{"formula": "film of Zr(0001) on Ti-terminated PbTiO3(100)", "xc": "ML-r²SCAN+rVV10 with HSE06 band edges", "electron barrier [eV]": 0.26}
{"formula": "film of Au(111) on AlN(11−20)", "xc": "ML-r²SCAN+rVV10 with HSE06 band edges", "electron barrier [eV]": 3.31}
{"formula": "film of Al(111) on polar orthorhombic hafnia-type ZrO2(210)", "xc": "ML-r²SCAN+rVV10 with HSE06 band edges", "electron barrier [eV]": 1.32}
{"formula": "film of TiN(001) on Ta2O5(100)", "xc": "ML-r²SCAN+rVV10 with HSE06 band edges", "electron barrier [eV]": 0.46}
{"formula": "film of Cu(111) on CaTiO3(001)", "xc": "ML-r²SCAN+rVV10 with HSE06 band edges", "electron barrier [eV]": 0.26}
{"formula": "film of Pt3Sn(111) on corundum-type Al2O3(11−20)", "xc": "ML-r²SCAN+rVV10 with HSE06 band edges", "electron barrier [eV]": 3.69}
{"formula": "CuPd(110) on YAlO3(010) (orthorhombic perovskite structure)", "xc": "ML-r²SCAN+rVV10 with HSE06 band edges", "electron barrier [eV]": 4.40}
{"formula": "film of Zr(0001) on polar orthorhombic hafnia-type ZrO2(110)", "xc": "ML-r²SCAN+rVV10 with HSE06 band edges", "electron barrier [eV]": 1.11}
{"formula": "film of In(101) on quartz-type GeO2(0001)", "xc": "ML-r²SCAN+rVV10 with HSE06 band edges", "electron barrier [eV]": 0.19}
{"formula": "film of Pd(111) on corundum-type Al2O3(01−12)", "xc": "ML-r²SCAN+rVV10 with HSE06 band edges", "electron barrier [eV]": 4.69}
{"formula": "film of Hf(0001) on NaTaO3(010)", "xc": "ML-r²SCAN+rVV10 with HSE06 band edges", "electron barrier [eV]": 0.02}
{"formula": "W(110) on Si2N2O(110) (sinoite structure)", "xc": "ML-r²SCAN+rVV10 with HSE06 band edges", "electron barrier [eV]": 3.85}
{"formula": "Cd(0001) on YF3(111) (β-YF3 structure)", "xc": "ML-r²SCAN+rVV10 with HSE06 band edges", "electron barrier [eV]": 3.86}
{"formula": "film of Ru(0001) on CaWO4(112)", "xc": "ML-r²SCAN+rVV10 with HSE06 band edges", "electron barrier [eV]": 1.45}
{"formula": "Cu3Au(111) on SiC(11−20) (4H structure)", "xc": "ML-r²SCAN+rVV10 with HSE06 band edges", "electron barrier [eV]": 1.62}
{"formula": "film of Pb(111) on KCl(110)", "xc": "ML-r²SCAN+rVV10 with HSE06 band edges", "electron barrier [eV]": 2.77}